Surrogate-model predictions

Crystal; Case; Method; Result
monoclinic HfO2; Lu_Hf substitution paired with substitutional Na on the Hf sublattice; ML-estimated HSE06; equilibrium binding energy at the host's own trapped hole's level 0.52 eV
SiC; Bi(Si) diffusing via V(Si) in the -1 charge state, 4H; ML-estimated r2SCAN; long-range migration barrier 4.31 eV
silicon; Bi on the Si site paired with a Cl interstitial; ML-predicted HSE06; binding energy evaluated at the conduction band's bottom 0.58 eV